Rb2ZnSn [P63/mmc] / ML-r2SCAN+rVV10 / V/N 40 Å3/atom